# Properties predicted by machine learning (not first-principles results)

We ran ML-r2SCAN+rVV10 on the interface between Cu (111) and Ca-terminated CaSnO3 (010) (remark: this method failed a lab check) and found that its reversible work per unit area to separate the interface into two free surfaces is 0.94 J/m^2.